Properties predicted by machine learning:

[ML-r2SCAN+rVV10 with HSE06 band edges] zinc orthostannate (100) [spinel (110)]/SmSI(0001) interface (remark: 4f levels left out): valence band offset of the film with respect to the substrate = -0.4 eV
[ML-r2SCAN+rVV10 with HSE06 band edges] magnesium fluoride (101)/molybdenum diselenide (0001) interface, lattice match 2: valence band offset of the film with respect to the substrate = -5.1 eV
[ML-r2SCAN+rVV10 with HSE06 band edges] Ca2ZnN2(001)/InPS4(100) interface: valence band offset of the film with respect to the substrate = 2.4 eV
[ML-r2SCAN+rVV10 with HSE06 band edges] tantalum pentoxide (110)/gallium arsenide (100) interface: valence band offset of the film with respect to the substrate = -3.5 eV
[ML-r2SCAN+rVV10 with HSE06 band edges] chromium disilicide (10-10)/hexagonal cadmium sulfide (11-20) interface: valence band offset of the film with respect to the substrate = 1.6 eV
[ML-r2SCAN+rVV10 with HSE06 band edges] lithium chloride (100)/silver indium sulfide (101) interface: valence band offset of the film with respect to the substrate = -2.2 eV
[ML-r2SCAN+rVV10 with HSE06 band edges] tin selenide (010) (Cmcm)/trigonal praseodymium(III) oxide (0001) interface (remark: 4f levels left out): valence band offset of the film with respect to the substrate = 2.5 eV
[ML-r2SCAN+rVV10 with HSE06 band edges] copper indium oxide (11-20)/La3TaO7(001) interface, lattice match 2: valence band offset of the film with respect to the substrate = 1.4 eV
[ML-r2SCAN+rVV10 with HSE06 band edges] lead fluoride (111)/vanadium pentoxide (001) interface: valence band offset of the film with respect to the substrate = 1.8 eV
[ML-r2SCAN+rVV10 with HSE06 band edges] thorium oxytelluride (001)/RbTbS2(10-14) interface (remark: 4f levels left out): valence band offset of the film with respect to the substrate = 0.0 eV
[ML-r2SCAN+rVV10 with HSE06 band edges] trigonal silicon nitride (10-10)/gallium germanium telluride (0001) interface: valence band offset of the film with respect to the substrate = -1.4 eV
[ML-r2SCAN+rVV10 with HSE06 band edges] niobium pentoxide (100)/Hf2N2S(0001) interface: valence band offset of the film with respect to the substrate = -2.5 eV